Estimated by a model fitted to DFT

| compound | space group | system | theory | remark | result |
|---|---|---|---|---|---|
| 3C-SiC | F-43m | Ge-Ni pair (Ge_Si–Ni_i) | ML-DFT-HSE06 | - | binding energy (positive if they attract) (Fermi level at mid-gap) 0.03 eV |
| baddeleyite-type HfO2 | - | vacancy-N pair (Vac_Hf–N_i) | ML-DFT-HSE06 | - | binding energy (positive if they attract) (v_Hf(-4) + N_i(-1) → v_Hf–N_i(-5)) -0.01 eV |
| diamond-cubic Si | - | interstitial Au diffusion, singly negative | estimated DFT-r2SCAN | - | migration barrier 0.51 eV |
| α-CaF2 | - | Ti on the Ca site complexed with an interstitial vanadium atom | ML-estimated DFT-HSE06 | - | binding energy (positive if they attract) (Ti_Ca(+1) + vanadium_i(+2) → Ti_Ca–vanadium_i(+3)) -0.46 eV |
| c-BAs | - | Cd-vacancy pair (Cd_B–Vac_As) | estimated DFT-HSE06 | - | binding energy (positive if they attract) (Fermi level at mid-gap) 2.85 eV |
| bixbyite In2O3 | - | Ca-vacancy pair (Ca_In–Vac_In) | ML-predicted DFT-HSE06 | - | binding energy (positive if they attract) (Ca_In(-1) + v_In(-3) → Ca_In–v_In(-4)) -0.97 eV |
| w-AlN | - | Sc-Ta pair (Sc_Al–Ta_Al) | surrogate DFT-HSE06 | shallow levels aren't counted | transition level above valence band (0/-1) 5.28 eV |
| anatase TiO2 | I41/amd | Al-Re pair (Al_Ti–Re_Ti) | surrogate DFT-HSE06 | shallow levels aren't counted | transition level above valence band (+3/+2) 0.46 eV |
| Si2N2O | Cmc21 | Cl-Na pair (Cl_N–Na_i) | ML-predicted DFT-HSE06 | shallow levels aren't counted | transition level above valence band (-1/-3) 6.58 eV |
| ordered Hf0.5Zr0.5O2 | Pc | vacancy-Co pair (Vac_Zr–Co_i), an ordered alloy | ML-DFT-HSE06 | shallow levels aren't counted | transition level above valence band (+1/0) 1.55 eV |
| bulk 2H-WSe2 | - | interstitial H diffusion, singly negative | surrogate DFT-r2SCAN | - | migration barrier 0.96 eV |
| C | Fd-3m | Ti migration by the interstitial mechanism, diamond-cubic, charge +1 | estimated DFT-HSE06 | - | migration barrier 1.82 eV |
| β-Si3N4 | P63/m | Ga-Ge pair (Ga_N–Ge_Si) | estimated DFT-HSE06 | - | binding energy (positive if they attract) (Ga_N(+1) + Ge_Si(0) → Ga_N–Ge_Si(+1)) 0.83 eV |
| wurtzite ZnO | P63mc | C on O's site next to interstitial Li | ML-DFT-HSE06 | shallow levels aren't counted | transition level above valence band (+3/+1) 0.4 eV |
| rhombohedral perovskite AlLaO3 | - | Ag-N pair (Ag_La–N_O) | surrogate DFT-HSE06 | - | binding energy (positive if they attract) (Ag_La(-1) + N_O(+3) → Ag_La–N_O(+2)) 1.91 eV |
| molybdenite (MoS2) | P63/mmc | Al-Nb pair (Al_Mo–Nb_Mo) | estimated DFT-HSE06 | shallow levels aren't counted | transition level below conduction band (-2/-3) 0.5 eV |